Formula & Space group & System & Theory & Remark & Result \\
\hline
a-As$_{0.41}$Te$_{0.35}$Se$_{0.24}$ & - & - & ML-r²SCAN with HSE06's shift & a learned potential made the glass; this method failed a lab check & predicted Tauc gap 0.9 eV \\
amorphous SiO2/HfO2 with an oxide layer of Ga, at 3.6×10¹⁴ cations/cm² & - & - & ML-r2SCAN meta-GGA & a learned potential made the glass; this method failed a lab check; the HfO2 is largely crystalline & threshold shift 0.13 V \\
ZnMn$_6$Lu$_2$Ba$_2$S$_{12}$ & Pnma & - & ML-r2SCAN meta-GGA & - & static dielectric constant 15 \\
Rh$_2$CdS$_4$ & P2$_1$ & - & ML-r2SCAN meta-GGA & - & bulk modulus 101 GPa \\
Mn$_2$AgK$_2$HS$_4$ & C2/m & - & ML-r2SCAN meta-GGA & - & predicted band gap 1.8 eV \\
Ti$_3$Bi$_2$O$_9$ & P$\bar{1}$ & T = 300 K & ML-r2SCAN meta-GGA & - & isotopically pure lattice thermal conductivity 2.0 W/(m K) \\
a-Ga$_{0.1}$As$_{0.17}$Se$_{0.58}$S$_{0.15}$ & - & - & an ML model of a learned potential & - & density 4.0 g/cm³ \\
NbMn on amorphous HfO2 & - & - & ML-r2SCAN meta-GGA & a learned potential made the glass; this method failed a lab check & effective work function 3.8 eV \\